Estimated by a model fitted to DFT

Ir(111) on Ti2N(110) (anti-rutile type) | ML-r²SCAN+rVV10 (remark: this method has passed no lab check, and failed one on pairs that react) | work of interfacial separation per unit area: 4.46 J/m²
LaMg2(111) deposited on Y2C(10-14) | ML-r²SCAN+rVV10 | interface separation energy: 1.5 J/m²
LaSeF(0001) deposited on CaMg2Sb2(10-11) | ML-r²SCAN+rVV10 | interface separation energy: 0.86 J/m²
Ag2BaSnSe4(001) deposited on TiNiSn(110) | ML-r²SCAN+rVV10 | interface separation energy: 1.8 J/m²
Bi(0001) deposited on HfTe2(0001) | ML-r²SCAN+rVV10 | interface separation energy: 0.33 J/m²
Fm-3m Cu(110) on Pm-3m K3AuO(100) | ML-r²SCAN+rVV10 (remark: this method failed a lab check: work of separation) | interface separation energy: 1.02 J/m²
CuPd(110) on Ti-ended Ti2SC(0001) (211 MAX structure) | ML-r²SCAN+rVV10 (remark: this method has passed no lab check, and failed one on pairs that react) | work of interfacial separation per unit area: 4.65 J/m²
I4/mmm Hf3Te2(001) on P4/mbm YB4(001) | ML-r²SCAN+rVV10 | interface separation energy: 1.13 J/m²
Pb(001) on Al-terminated V2AlC(0001) (211 MAX type) | ML-r²SCAN+rVV10 (remark: this method has passed no lab check, and failed one on pairs that react) | work of interfacial separation per unit area: 1.38 J/m²
Re(10-10) deposited on SrSb2O6(11-20) | ML-r²SCAN+rVV10 (remark: this method failed a lab check: work of separation) | interface separation energy: 3.03 J/m²
P21212 Pd7Se4(010) on Pmmn Cu3Ge(100) | ML-r²SCAN+rVV10 | interface separation energy: 2.23 J/m²
Pm-3m YZn(100) on I-4 Cu2ZnSnS4(001) | ML-r²SCAN+rVV10 (remark: this method failed a lab check: work of separation) | interface separation energy: 3.48 J/m²